Surrogate-model predictions

[surrogate r²SCAN+rVV10] Pm-3m ZrIr3 (100)/P4_2/mnm Ti2N (110): W_sep = 5.63 J/m2
[surrogate r²SCAN+rVV10] Pnma PdSi(101) on Pmmn RuB2(001): W_sep = 3.2 J/m2
[surrogate r²SCAN+rVV10] P4/mmm CoPt (001)/P6_3/mmc AuSn (10-11): W_sep = 3.26 J/m2
[surrogate r²SCAN+rVV10] C2/m TaSb2 (10-1)/P-3m1 Ta2C (0001): W_sep = 2.61 J/m2
[surrogate r²SCAN+rVV10] B-terminated Ta2B (001) with a W (110) overlayer (remark: this method has passed no lab check, and failed one on pairs that react): W_sep = 5.98 J/m2
[surrogate r²SCAN+rVV10] Fm-3m VN (100)/Pnnm Pd2B (110): W_sep = 1.68 J/m2
[surrogate r²SCAN+rVV10] P6_3/mcm Y5Ge3 (10-10)/P6_3/mmc Zr2InN (0001): W_sep = 3.07 J/m2
[surrogate r²SCAN+rVV10] P63/mmc Hf2S(10-10) on Fm-3m Cu(111): W_sep = 2.48 J/m2
[surrogate r²SCAN+rVV10] Pm-3m TbMg (100)/P-6m2 TaN (10-10): W_sep = 2.97 J/m2
[surrogate r²SCAN+rVV10] P21/m MoTe2(001) on I4/mmm Th2N2Te(101) (remark: this method failed a lab check: work of separation): W_sep = 0.57 J/m2
[surrogate r²SCAN+rVV10] I4/mcm Nb5Ge3 (110)/P2/c ScNbO4 (110) (remark: this method failed a lab check: work of separation): W_sep = 2.04 J/m2
[surrogate r²SCAN+rVV10] I-42m V3S (110)/C2/m HgCdO2 (100) (remark: this method failed a lab check: work of separation): W_sep = 2.87 J/m2
[surrogate r²SCAN+rVV10] P6_3/mmc La (0001)/P3_121 AlAsO4 (0001) (remark: this method failed a lab check: work of separation): W_sep = 3.05 J/m2
[surrogate r²SCAN+rVV10] P63/mmc Sr(10-11) on Cmcm ScGe(111): W_sep = 1.25 J/m2
[surrogate r²SCAN+rVV10] P-3m1 CaCd2As2 (0001)/R-3m SnSb2Te4 (0001): W_sep = 0.5 J/m2
[surrogate r²SCAN+rVV10] Pm-3m NiAl(110) on Pm-3m Pd3Sn(110): W_sep = 3.46 J/m2
[surrogate r²SCAN+rVV10] Fm-3m Ir (110)/Cmcm ZrTe5 (021): W_sep = 2.53 J/m2
[surrogate r²SCAN+rVV10] P63/mmc Ti2AlN(0001) on Fd-3m HfW2(110): W_sep = 4.46 J/m2
[surrogate r²SCAN+rVV10] Im-3m Nb (110)/Im-3m Mo (100): W_sep = 4.78 J/m2
[surrogate r²SCAN+rVV10] Fm-3m CoSi2 (111)/P6_3/mmc LiO (10-10) (remark: this method failed a lab check: work of separation): W_sep = 0.69 J/m2
[surrogate r²SCAN+rVV10] Pnma Sr2Si (001)/Fm-3m KF (100): W_sep = 0.36 J/m2
[surrogate r²SCAN+rVV10] Im-3m Mo (110)/I4mm BaSrTi2O6 (100) [perovskite (110)] (remark: this method failed a lab check: work of separation): W_sep = 1.92 J/m2
[surrogate r²SCAN+rVV10] YB6 (111) with a Ca (111) overlayer (remark: this method has passed no lab check, and failed one on pairs that react): W_sep = 1.7 J/m2
[surrogate r²SCAN+rVV10] LaScO3 (001) with a Ga (010) overlayer (remark: this method failed a lab check: a work of adhesion's change between two substrates): W_sep = 1.11 J/m2
[surrogate r²SCAN+rVV10] I-4 Ni3P(100) on P21/m MoTe2(001): W_sep = 1.24 J/m2
[surrogate r²SCAN+rVV10] I4_1/amd Sn (110)/P6_3/mmc K3Bi (0001) (remark: this method failed a lab check: work of separation): W_sep = 0.78 J/m2
[surrogate r²SCAN+rVV10] Pm-3m TbZn (111)/P6_422 TaSi2 (0001): W_sep = 3.28 J/m2
[surrogate r²SCAN+rVV10] P6_3/mmc PtSb (10-10)/P6_3/mmc Ti3Al (0001): W_sep = 2.97 J/m2
[surrogate r²SCAN+rVV10] Pnma PbBr2 (001)/I4/mmm Th2N2Te (101): W_sep = 0.68 J/m2
[surrogate r²SCAN+rVV10] I4/mmm In (001)/P6/mmm NbB2 (10-11): W_sep = 1.57 J/m2
[surrogate r²SCAN+rVV10] Pnma PtGe (011)/Fm-3m PrH2 (111): W_sep = 1.91 J/m2
[surrogate r²SCAN+rVV10] I4/mcm Ni2B(101) on Pnma ZrPtGe(001): W_sep = 3.65 J/m2